Cd2SnSiP4 (space group I-4), silicon–tin anti-site defect pair, charge: 0 / ML-r2SCAN / total energy change on exchanging the positions of two nearby atoms 0.11 eV
BeSn2N2 (space group P-4m2), Be and Sn on each other's sites, charge: 0 / ML-r2SCAN / total energy change on exchanging the positions of two nearby atoms 1.37 eV
ZrB2 (space group P6/mmm), B and Zr on each other's sites, charge: 0 / ML-r2SCAN / total energy change on exchanging the positions of two nearby atoms 13.83 eV
BaPdSn3 (space group I4mm), palladium–tin anti-site defect pair, charge: 0 / ML-r2SCAN / total energy change on exchanging the positions of two nearby atoms 0.98 eV